Estimates, from a fitted model

Columns: ML-estimated stiffness coefficient C11 [GPa]; ML-estimated enthalpy of formation ΔH_f [eV atom⁻¹]
Cu3Sb: 155 -0.03
Al0.91Sc0.09N: 340 -1.7
ScBr3: 39.2 -2.0
Rb2AgBiCl6 (#225): 43.6 -1.5
Mo3Sb4.8Te2.2: 175 -0.19
Li2CdSn: 53 -0.35
Tb4Si4C: 187 -0.79
Ba3Eu2Tm4O26As6: 162 -2.8
RbPdBr3 (#194): 21.8 -1.1
Fe0.24Mn0.76 (#225): 160 -0.04
Fe5.056Mo0.88Pt0.8Au1.264: 244 -0.02
Cu1.21Pd0.712Au0.0702In0.0078: 201 -0.13
Tb0.1Gd0.9: 65 -0.10
Cd2Sr3Ta4O15: 263 -2.9
ZnH2: 38.5 0.04
Mn5Sn2H2O10: 194 -1.9